ML estimates for known or invented materials (not simulated directly).

Calculations on CaFe2O4-type strontium indate with ML-r²SCAN yield an average linear thermal expansion coefficient at room temperature of 9 ppm/K.